Machine-learning estimates for possibly hypothetical materials (not simulated directly)

| crystal | symmetry | theory | reflectance (dip in reflectance) [%] |
|---|---|---|---|
| Sc2Pd2Al | C2/c | ML-r2SCAN meta-GGA | 37 |
| triclinic Sc15Al8In4Cu6 | P-1, no. 2 | ML-r2SCAN meta-GGA | 46 |
| orthorhombic La3Ni2Rh2Si4 | Immm, no. 71 | ML-r2SCAN meta-GGA | 42 |
| orthorhombic Y3Hf9Mg8Ir7Au2 | Pmm2, no. 25 | ML-r2SCAN meta-GGA | 44 |
| monoclinic Nb3Si4Te2 | Cm, no. 8 | ML-r2SCAN meta-GGA | 43 |
| tetragonal Ti2CrNi | P4/mmm, no. 123 | ML-r2SCAN meta-GGA | 49 |
| monoclinic MgGa2Ag3Au5 | C2/m, no. 12 | ML-r2SCAN meta-GGA | 68 |
| Zr2Ti3Nb2 | C2/m | ML-r2SCAN meta-GGA | 52 |
| orthorhombic Ba3Sr2Mg4Zn7Sn3 | Amm2, no. 38 | ML-r2SCAN meta-GGA | 52 |
| triclinic ScAl2Ru3Pt6 | P-1, no. 2 | ML-r2SCAN meta-GGA | 58 |
| monoclinic ErScNb2Ge8 | C2, no. 5 | ML-r2SCAN meta-GGA | 52 |
| hexagonal GdPd2In3 | P6/mmm, no. 191 | ML-r2SCAN meta-GGA | 42 |
| orthorhombic Sc6Rh5Pt | Immm, no. 71 | ML-r2SCAN meta-GGA | 27 |
| tetragonal La2MgIr3Sb4 | P-4m2, no. 115 | ML-r2SCAN meta-GGA | 38 |
| orthorhombic Y2RhGe6 | Cmmm, no. 65 | ML-r2SCAN meta-GGA | 48 |
| orthorhombic yttrium disilicide | Cmcm, no. 63 | ML-r2SCAN meta-GGA | 44 |
| cubic Y4Ir7Ga6 | Im-3m, no. 229 | ML-r2SCAN meta-GGA | 43 |
| tetragonal V4Mo3Pt | P4/mmm, no. 123 | ML-r2SCAN meta-GGA | 57 |
| rhombohedral Sc2Hf2Ir3 | R-3m, no. 166 | ML-r2SCAN meta-GGA | 37 |
| orthorhombic V6Mn5Ge | Immm, no. 71 | ML-r2SCAN meta-GGA | 47 |
| orthorhombic Ti5Pt6Zn | Immm, no. 71 | ML-r2SCAN meta-GGA | 47 |
| tetragonal Co2RhAl3 | P4/mmm, no. 123 | ML-r2SCAN meta-GGA | 39 |
| monoclinic Au3La2 | C2/c, no. 15 | ML-r2SCAN meta-GGA | 34 |
| cubic Y2MnZn6 | Fm-3m, no. 225 | ML-r2SCAN meta-GGA | 44 |
| cubic HfRuCoAu | F-43m, no. 216 | ML-r2SCAN meta-GGA | 48 |
| rhombohedral MgNi6Si4 | R-3c, no. 167 | ML-r2SCAN meta-GGA | 42 |
| tetragonal Ba2Au5Ga | I4mm, no. 107 | ML-r2SCAN meta-GGA | 49 |
| trigonal Mg6Ir2Ni | P-3m1, no. 164 | ML-r2SCAN meta-GGA | 47 |
| orthorhombic Ca14Mg2TlZn40Ag7 | Cmcm, no. 63 | ML-r2SCAN meta-GGA | 64 |
| rhombohedral La8Ge3PS4 | R-3m, no. 166 | ML-r²SCAN+rVV10 | 27 |
| cubic EuRu4Sb12 | Im-3, no. 204 | ML-r2SCAN meta-GGA | 46 |
| orthorhombic Al2CoSb3Pd6 | Pnma, no. 62 | ML-r2SCAN meta-GGA | 48 |